Estimates for ideal, clean interfaces

Compound & Functional & Remark & Work of interfacial separation [J/m2] \\
\hline
P63mc PbI2(0001) with an I41/amd YSi2(103) overlayer & ML-estimated r2SCAN+rVV10 & this method failed a lab check: work of separation & 0.24 \\